These calculated values have been blurred a little, so none is exact.

The approximate HSE06 number for the metastable (3+/2+) charge transition level below the CBM of the C-F pair (C_{O}–F_{O}) in monoclinic HfO₂ (P2₁/c, no. 14) is about 3.54 eV.
Approximate HSE06 puts the metastable (1+/0) charge transition level below the CBM for the vacancy-H pair (V_{Sr}–Hᵢ) in antiferrodistortive SrTiO₃ (remark: sensitive to the host's soft mode; the perfect host can distort, which the reference lacks; the host may rearrange around v_Sr–H_i(+1)) at about 2.3 eV.
The approximate HSE06 number for the metastable (2+/1+) charge transition level below the CBM of the N-Y pair (N_{O}–Y_{Hf}) in hafnon (HfSiO₄) (remark: the host may rearrange around N_O–Y_Hf(+1)) is 5.81 eV.
We consider N on O's site next to Sr on Zr's site in monoclinic ZrO2 (P21/c) (remark: N_O–Sr_Zr(+5) may not be converged), for which the approximate HSE06 metastable (5+/4+) charge transition level below the CBM is 4.88 eV.
The metastable (0/1-) charge transition level below the CBM that approximate HSE06 assigns to the Al-F pair (Al_{Si}–Fᵢ) in 4H-SiC is about 1.51 eV.
Within the approximate HSE06 approximation, the metastable (0/1-) charge transition level below the CBM for the Y-Y pair (Y_{Hf}–Y_{Hf}) in o-HfO₂ (Pca2₁, no. 29) takes the value 5.27 eV.
Within approximate HSE06, the metastable (6+/5+) charge transition level below the CBM for the N-Y pair (N_{O}–Y_{Zr}) in HfZrO₄ (Pc, no. 7, ordered arrangement of the alloy atoms) (remark: the host may rearrange around N_O–Y_Zr(+6); N_O–Y_Zr(+6) may not be converged) comes to 4.5 eV.
Here the metastable (2+/1+) charge transition level below the CBM for the Hf-N pair (Hf_{Zr}–N_{O}) in monoclinic ZrO₂ is given by approximate HSE06 as about 2.5 eV.
Our approximate HSE06 estimate of the metastable (0/1-) charge transition level below the CBM for the La-H pair (La_{Al}–Hᵢ) in corundum (Al₂O₃) is about 3.41 eV.
Turning to the F-vacancy pair (F_{Te}–V_{Cd}) in zincblende CdTe, the approximate HSE06 metastable (0/1-) charge transition level below the CBM amounts to about 1.7 eV.
